Estimates for ideal, clean interfaces

- rhombohedral Ti5Al2C3(0001) on cubic VRh3(100): ML-estimated r2SCAN+rVV10 work of interfacial separation 5.33 J m-2